# Learned estimates of DFT results for known or invented materials

Calculations on a HfGe2 contact on diamond(110) with ML-r2SCAN meta-GGA yield an interface energy of 3.31 J/m².